Surrogate-model predictions

trigonal Ti2O(0001)/rhombohedral RbPrSe2(10-11) | surrogate r²SCAN+rVV10 (remark: this method failed a lab check: work of separation) | work of separation: 1.27 J/m²
Rh(111) on C-ended WC(0001) (tungsten carbide structure) | surrogate r²SCAN+rVV10 (remark: this method has passed no lab check, and failed one on pairs that react) | work of separation: 5.58 J/m²
cubic Na(111)/cubic Co2FeAl(111) | surrogate r²SCAN+rVV10 | work of separation: 1.58 J/m²
tetragonal Zr3Te(110)/cubic PrMg(110) | surrogate r²SCAN+rVV10 | work of separation: 2.31 J/m²
tetragonal ZnF2(100)/cubic BaTe(100) | surrogate r²SCAN+rVV10 | work of separation: 0.58 J/m²
orthorhombic AuSn4(010)/hexagonal La(0001) | surrogate r²SCAN+rVV10 | work of separation: 2.72 J/m²
Fm-3m Rh(111) on Fm-3m K2SiF6(111) | surrogate r²SCAN+rVV10 (remark: this method failed a lab check: work of separation) | work of separation: 0.3 J/m²
cubic TiNiSn(110)/cubic Gd2Sn2O7(110) | surrogate r²SCAN+rVV10 | work of separation: 1.69 J/m²
orthorhombic YF3(010)/tetragonal AcOBr(001) | surrogate r²SCAN+rVV10 | work of separation: 0.46 J/m²
Pm-3m FeRh(100) on Pnma BiCuS2(001) | surrogate r²SCAN+rVV10 (remark: this method failed a lab check: work of separation) | work of separation: 2.88 J/m²
monoclinic BaTi2O5(10-1)/cubic KMgH3(110) | surrogate r²SCAN+rVV10 | work of separation: 1.24 J/m²
cubic LiTl(110)/trigonal Ba3MgNb2O9(11-20) | surrogate r²SCAN+rVV10 (remark: this method failed a lab check: work of separation) | work of separation: 1.04 J/m²